ML estimates for possibly hypothetical materials (not first-principles results)

Compound & Space group & Case & Theory & Remark & Result \\
\hline
C$_{2}$H$_{8}$MnN$_{10}$ & #4 & at T = 300 K & ML-r2SCAN & - & k$_{L}$ (no isotope scattering) 1.7 W/(m K) \\
W & Pm-3n & dilute Y solute & ML-r2SCAN & - & enthalpy of dissolution of the solute from its elemental form 2.9 eV \\
molybdenum disilicide-structured MoSi$_{2}$(110)/Ni(111) interface & - & - & ML-r²SCAN+rVV10 & this method failed a lab check & W$_{sep}$ 4.5 J/m² \\
TlCaVO4 & Ama2 & - & ML-r2SCAN & - & modulus of rigidity (G) 24 GPa \\
Fe$_{3}$Ge/3C-SiC(001) stack & - & - & ML-r2SCAN & - & interfacial energy γ 2.7 J/m² \\
Mg4MnS5 & C2/m & - & ML-r2SCAN & - & bulk modulus B$_{0}$ 81 GPa \\
Y16In3Sn3Ir2 & P-4m2 & - & ML-PBEsol & - & room-temperature resistivity 193 μΩ·cm \\
Ac2InAlO6 & R3 & - & ML-r2SCAN & - & modulus of rigidity (G) 72 GPa \\